* SrMgPdSn2 (I-4m2): ML-r2SCAN bulk modulus 59 GPa